Approximate values from a learned model for real and hypothetical materials (not first-principles results):

formula; space group; method; hole mass [m_e]
Ba2Cu3ZnF14; C2/c; ML-r2SCAN; 18.5
MgZn2W3O12; P1; ML-r2SCAN; 3.6
SrCr10S16; P-1; ML-r2SCAN; 4.0
ZrGa2Co2IrO10; P1; ML-r2SCAN+U; 4.9
Sr5Au2O8; I4/mmm; ML-r2SCAN; 1.81
LiAsF6; R-3; ML-r2SCAN; 18.1
TiAg3PdF9; I4/mmm; ML-r2SCAN; 6.0
SrZrSe3; C2/c; ML-r2SCAN+rVV10; 0.60